Surrogate-model predictions (not calculations)

At the ML-r²SCAN level, sulfur in aluminum at 850 K shows a grain-boundary segregation free energy ΔG_seg of -1.02 eV.
At the ML-DD-RSH-CAM with spin-orbit coupling level, Ca2MoTeO8 [P-1] shows a predicted band gap of 6.09 eV.
At the ML-r2SCAN with HSE06 band edges level, a substitutional O impurity at the P site (O_P) in CaP8 [P-1] (under the most favorable growth conditions for the defect) (remark: further charges may be stable) shows a defect formation energy at mid-gap of 2.17 eV.
At the ML-r2SCAN+U and HSE06 level, Ni3TiO5 [R3] shows a static relative permittivity of 14.7.